Surrogate-model predictions

compound, functional, work of separation [J/m2]
rhombohedral Y₂C(0001) on marcasite-type NiSb₂(101), surrogate r2SCAN+rVV10, 2.63